| Formula | Symmetry | Method | Result |
|---|---|---|---|
| Li2MgZnF6 | R3 | ML-r2SCAN meta-GGA | high-frequency dielectric constant 2.1 |
| ZnHg2GeW2O10 | C2, #5 | ML-HSE06 hybrid DFT | high-frequency dielectric constant 4.5 |
| Ba8Sr2Ni2Al2OsTa2W3O30 | Immm, #71 | ML-r²SCAN+U | high-frequency dielectric constant 5.5 |
| Li2Hf(OH)6 | Cc, #9 | ML-HSE06 hybrid DFT | high-frequency dielectric constant 2.7 |
| Ba3MgW2O9 | R-3, #148 | ML-HSE06, on the structure from r²SCAN+U | high-frequency dielectric constant 5.0 |
| CsMgAs | P4/nmm, #129 | ML-r²SCANh | high-frequency dielectric constant 5.9 |
| Li3Sc2TiS6 | C2/m, #12 | ML-r2SCAN meta-GGA | optical dielectric constant calculated with r2SCAN 6.8 |
| Ag2FeLaO4 | I-4, #82 | ML-HSE06 hybrid DFT | high-frequency dielectric constant 4.8 |
| Sr2As7F | P213, #198 | ML-HSE06 hybrid DFT | high-frequency dielectric constant 7.4 |
| Nd2O2(CN2) | P21, #4 | ML-r2SCAN meta-GGA | optical dielectric constant calculated with r2SCAN 4.1 |
| Na2Sn3O4 | Immm | ML-r2SCAN meta-GGA | optical dielectric constant calculated with r2SCAN 5.4 |
| TbMn2O5 | Pbam | ML-HSE06 hybrid DFT | high-frequency dielectric constant 5.3 |
| LiCa11ScC9S7 | P21, #4 | ML-HSE06 hybrid DFT | high-frequency dielectric constant 5.1 |
| RbLaTa2O7 | Imma | ML-r2SCAN meta-GGA | optical dielectric constant calculated with r2SCAN 4.1 |
| CdZnAl4O8 | F-43m | ML-r2SCAN meta-GGA | optical dielectric constant calculated with r2SCAN 3.3 |
| Ca3Y2Si3O12 | Ia-3d | ML-r2SCAN meta-GGA | high-frequency dielectric constant 3.1 |
| Cu3Zn(OH)6Cl2 | R-3m | ML-r²SCAN and HSE06 | high-frequency dielectric constant 3.1 |
| GaBi3Se4S2 | Cmc21, #36 | ML-r2SCAN meta-GGA | optical dielectric constant calculated with r2SCAN 12 |
| Gd4GeO8 | Pnma, #62 | ML-HSE06 hybrid DFT | high-frequency dielectric constant 3.7 |
| K2Ca4SnTe6S | P2 | ML-r2SCAN meta-GGA | optical dielectric constant calculated with r2SCAN 5.7 |
| NaH8BC4O4 | C2/c, #15 | ML-HSE06 hybrid DFT | high-frequency dielectric constant 2.2 |
| PbZn16Ti7O32 | C2/m, #12 | ML-HSE06 hybrid DFT | high-frequency dielectric constant 4.5 |
| MnO(TeO4) | C2/c, #15 | ML-r²SCAN+U and HSE06 | high-frequency dielectric constant 5.9 |
| Sr2Sn | Pnma, #62 | ML-r2SCAN meta-GGA | high-frequency dielectric constant 13 |